sodium thulium indium selenide Na3Tm2InSe6 (C2/m), Sn on the In site (Sn_In) / ML-DD-RSH-CAM (remark: further charges may be stable; 4f levels left out) / transition level above valence band (0/-1) 1.68 eV
radium oxide Ra32O31 (P2/m), (0 0 1) surface / ML-DFT-r2SCAN / adsorption energy of H by r2SCAN -0.60 eV
potassium strontium telluride K2SrTe2 (Ibam), (0 1 0) surface / ML-r2SCAN+rVV10 / surface energy 0.25 J/m²
interface of InGaAs (In content 18.75%) with GaAs, coherently strained to (001)-oriented In0.125Ga0.875As / ML-HSE06+SOC (remark: this method failed a lab check) / hole barrier from the first layer into the second 0.01 eV